Surrogate-model predictions

Formula & Method & Remark & W$_{sep}$ [J/m^2] \\
\hline
thorium monotelluride (110) deposited on Nb$_{2}$AlC(10$\bar{1}$0) & surrogate r²SCAN+rVV10 & - & 1.9 \\
ThRh$_{3}$(110) deposited on barium tungstate (001) & surrogate r²SCAN+rVV10 & this method failed a lab check: work of separation & 1 \\